Rough figures, taken from calculations and perturbed at random.

The approximate PBE0 result for the transition level ε(−2/0) measured from the VBM of Si on Al's site next to interstitial N in wurtzite AlN (P63mc) (remark: the host may rearrange around Si_Al–N_i(-2)) is 5.60 eV.
For PdCoO2 deposited on AlN(10-10) (remark: this method failed its lab check), the p-type SBH at the approximate r2SCAN with HSE06 band edges level of theory is 2.54 eV.
Approximate r²SCAN | a P_Se-N_Se pair in 2H-WSe2 | transition level ε(−1/0) measured from the VBM | -0.13 eV
The value we adopt for the approximate LDA (Quantum ESPRESSO, on a learned potential's structure, mesh ang: 32) E_seg per defect of a (10-11) grain boundary in Ru with S for its roomy atom is about -0.28 eV.
Note on vacancy-mediated Si diffusion on the Hf sublattice in polar orthorhombic HfO2 (Pca2_1, charge state -4): E_mig along [1 0 0] with approximate r²SCAN is about 3.4 eV.
We consider Li on Zn's site next to Zn on Ga's site in InGaZnO4 (P2/m, an ordered alloy), for which the approximate r²SCAN transition level ε(−2/−1) measured from the VBM is about 0.8 eV.
The band offset shift (Si0.5Ge0.5 − Si) obtained with approximate r²SCAN for C_Ge or C_Si at the Si0.5Ge0.5/Si(110) interface (0.6×10¹⁴ cm⁻²) (remark: the alloy is an ordered stand-in) is about -0.01 eV.
Using approximate r2SCAN+rVV10 with HSE06 band edges, we find that the band offset VBM(film) − VBM(substrate) for the I4_1/amd SrCu2O2(100)/C2/c SnNb2O6(100) heterojunction is 1.12 eV.
For migration of the Cr interstitial in ordered ferroelectric HfZrO4 (Pc, charge state 0, unpaired electrons: 2) (remark: If the spin changes on the way, to 4 unpaired electrons, the barrier in r2SCAN could be as low as 1.94 eV; If the spin changes on the way, to 4 unpaired electrons, the barrier in HSE06 could be as low as 1.79 eV), we find the approximate r²SCAN upper-bound migration barrier for 3D percolation to be 3.46 eV.
